None of the values below was calculated or measured; each is a machine-learned estimate of what the named method would yield. Some random noise has been added.

According to surrogate r2SCAN+rVV10, the relaxed adhesion energy (work per area to split the interface, minimized over which surface keeps the impurity) for Mg(0001) deposited over Zr at a dose of 1.2e15 cm^-2 on LaB6(111) (calcium hexaboride structure) (remark: this method has passed no lab check, and failed one on pairs that react) equals 2.11 J/m².
For reference, the surrogate HSE06 association energy (energy released on pairing, with all species neutral) for one Te atom in place of a host As atom directly beside Fe occupying one Al site in zinc-blende AlAs is 0.82 eV.
This section concerns a dopant-vacancy complex of composition Ga2Te2V in silicon, whose total neutral-cluster binding energy in surrogate HSE06 is 8.09 eV.
With the surrogate HSE06 functional, the binding energy (neutral pair relative to its separate neutral parts, positive if bound) for the Ru interstitial and an extra F atom between lattice sites side by side in rutile TiO2 works out to 3.43 eV.
If surrogate HSE06 is used for one Cu atom in an interstitial position immediately neighbouring one Nb atom in an interstitial position in 4H-SiC, the resulting neutral-state binding energy is 1.3 eV.
In the case of Al2O3 (R-3c) with a single C atom replacing O sitting right next to one C atom in an interstitial position (remark: all defects neutral), the pairwise binding energy from surrogate HSE06 is 4.3 eV.
With exchange and correlation described by surrogate HSE06, the interstitial-to-cluster binding energy for Pd at an interstitial site added to a vacant site bordered by two Te in substitutional positions in Si (remark: all defects neutral) is about 2.0 eV.
Surrogate r2SCAN | amorphous Ta0.8Zr0.2O2.4 on SiGe3(001) with the Te_Si substitutional defect at the interface (remark: an idealized interface; a learned potential made the glass) | interfacial segregation energy | -1.3 eV
For the Rh(001)/rutile-type SnO2(110) interface after the addition of Ti impurities at 3.5e14 cm⁻² (remark: not checked against measurements), we find the surrogate r2SCAN relaxed adhesion energy (work per area to split the interface, minimized over which surface keeps the impurity) to be 1.5 J/m².
The predicted binding energy of the added interstitial for an interstitial Zr atom trapped by a vacancy decorated with four Sn on adjacent substitutional sites in germanium (remark: all defects neutral), using surrogate HSE06, is 1.7 eV.
The surrogate r2SCAN best-site segregation energy for H at an interstitial site in the interfacial region of V3Ge/Ge(110) (remark: an idealized interface) is -2.1 eV.
If surrogate HSE06 is used for substitutional Pd on the Al site adjacent to substitutional In on the Al site in wurtzite AlN, the resulting pair binding strength (energy by which the neutral pair lies below its separate neutral constituents) is 0.9 eV.
We report the surrogate r2SCAN+rVV10 relaxed interfacial work of separation for a layer of NiAl(110) on a substrate of Si-ended 312 MAX-type Ti3SiC2(0001) with an amount of C equivalent to 0.56 ML sandwiched between them (remark: this method has passed no lab check, and failed one on pairs that react) as 1.73 J/m2.
[surrogate r2SCAN+rVV10] The film-substrate work of separation (including relaxation, with the impurity remaining on the surface where it is more stable) for W(110) on LaPO4(010) (monazite structure) with N at 9.3 atoms per nm² where the two meet (remark: this method failed a lab check: a work of adhesion's change between two substrates) is about 0.8 J/m2.
